Estimates for ideal, clean interfaces

Q: What does surrogate r²SCAN+rVV10 give for a ScTe (10-10)/NbP (101) stack?
A: The work per unit area to separate the interface into two free surfaces is 1.1 J m⁻².

Task: estimate the surrogate r²SCAN+rVV10 result for a PtCoO2 (0001)/ZrS2 (0001) stack (remark: this method failed a lab check: work of separation).
Answer: work per unit area to separate the interface into two free surfaces 2.5 J m⁻²

Task: estimate the surrogate r²SCAN+rVV10 result for a Pd3Te2 (010)/RbF (100) stack (remark: this method failed a lab check: work of separation).
Answer: work per unit area to separate the interface into two free surfaces 0.5 J m⁻²

Task: estimate the surrogate r²SCAN+rVV10 result for I4/mmm VNi3(001) on Fd-3m Gd2Ti2O7(110) (remark: this method failed a lab check: work of separation).
Answer: work per unit area to separate the interface into two free surfaces 2 J m⁻²

Task: estimate the surrogate r²SCAN+rVV10 result for Pnma SrCaSi(100) on I-42d SiO2(101).
Answer: work per unit area to separate the interface into two free surfaces 2.2 J m⁻²

Task: estimate the surrogate r²SCAN+rVV10 result for a ZrRh3 (100)/FeP2 (010) stack (remark: this method failed a lab check: work of separation).
Answer: work per unit area to separate the interface into two free surfaces 3.9 J m⁻²

Q: What does surrogate r²SCAN+rVV10 give for an YIr2 (111)/TiSi2 (001) [Fddd] stack?
A: The work per unit area to separate the interface into two free surfaces is 3.7 J m⁻².

Task: estimate the surrogate r²SCAN+rVV10 result for a Cu3TaTe4 (100)/AlSb (100) stack.
Answer: work per unit area to separate the interface into two free surfaces 0.9 J m⁻²

Task: estimate the surrogate r²SCAN+rVV10 result for I4/mmm In(110) on Fm-3m Cu(111).
Answer: work per unit area to separate the interface into two free surfaces 2 J m⁻²

Q: What does surrogate r²SCAN+rVV10 give for a PdHg (101)/Sc5Ge3 (0001) stack?
A: The work per unit area to separate the interface into two free surfaces is 2.6 J m⁻².

Task: estimate the surrogate r²SCAN+rVV10 result for a FeRh (100)/monoclinic ZrO2 (110) stack (remark: this method failed a lab check: work of separation).
Answer: work per unit area to separate the interface into two free surfaces 1.7 J m⁻²

Task: estimate the surrogate r²SCAN+rVV10 result for Fd-3m LiZn(110) on Fm-3m PrN(100) (remark: this method failed a lab check: work of separation).
Answer: work per unit area to separate the interface into two free surfaces 1.1 J m⁻²